Machine-learning estimates, not calculations

Calculations on orthorhombic nickel germanide (001)/monoclinic niobium ditelluride (20-1) with estimated r2SCAN+rVV10 yield a work of separation of 0.81 J/m².